SrDy(BO3)2 (space group R-3) by ML-HSE06 (remark: 4f levels left out) -> predicted band gap 0.00 eV